Machine-learning estimates, not calculations

estimated r2SCAN+rVV10 predicts that the Pt2Si3(10-10)/KMgF3(100) interface (remark: this method failed a lab check: work of separation) has a work of separation per unit area of 0.6 J m-2.

estimated r2SCAN+rVV10 predicts that the MnIr(112)/Nb4O5(100) interface has a work of separation per unit area of 3.63 J m-2.

estimated r2SCAN+rVV10 predicts that the Ag2F(01-11)/ScS(100) interface has a work of separation per unit area of 1.75 J m-2.

estimated r2SCAN+rVV10 predicts that the ZnCN2(110)/KMgF3(110) interface has a work of separation per unit area of 0.56 J m-2.

estimated r2SCAN+rVV10 predicts that the ScSi(010)/SrSn(111) interface has a work of separation per unit area of 1.26 J m-2.

estimated r2SCAN+rVV10 gives the Co2MnSn(111)/PtSe2(0001) interface a work of separation per unit area of 2.01 J m-2.

estimated r2SCAN+rVV10 predicts that the Nb(110)/fluorite-structured CdF2(111) interface (remark: this method failed a lab check: a work of adhesion's change between two substrates) has an interface separation energy of 1.98 J m-2.

estimated r2SCAN+rVV10 predicts that the TiRe(110)/SrBi2O4(100) interface (remark: this method failed a lab check: work of separation) has a work of separation per unit area of 1.52 J m-2.

estimated r2SCAN+rVV10 predicts that Ca(111) on SrO-ended SrTiO3(001) (cubic perovskite structure) (remark: this method failed a lab check: a work of adhesion's change between two substrates) has an interface separation energy of 0.62 J m-2.

estimated r2SCAN+rVV10 predicts that P63/mmc Ho(0001) on P63/mmc Zn(0001) has a work of separation per unit area of 2.34 J m-2.

estimated r2SCAN+rVV10 gives the MgTe2O5(001)/cubic CuI(110) interface a work of separation per unit area of 0.26 J m-2.

estimated r2SCAN+rVV10 gives the AuZn(110)/FeSi(110) interface (remark: this method failed a lab check: work of separation) a work of separation per unit area of 2.77 J m-2.